Predictions of a model fitted to DFT for materials that may not exist (not simulated directly)

amorphous Zr85W15 oxide by ML-r²SCAN (remark: a learned potential made the glass) => static dielectric constant ε0 21.6
glassy Si–Ca–O–N (23.9 at.% Si, 20.3 at.% Ca, 31.2 at.% O and 24.6 at.% N) by ML-r²SCAN (remark: a learned potential made the glass) => static dielectric constant ε0 10.9
glassy Lu–Si–Ta–O (22.4 at.% Lu, 8.3 at.% Si, 5.4 at.% Ta and 63.8 at.% O) by ML-r²SCAN (remark: a learned potential made the glass) => static dielectric constant ε0 12.9
amorphous Sb28Ga36S23Se13 by ML-r²SCAN (remark: a learned potential made the glass) => static dielectric constant ε0 19.5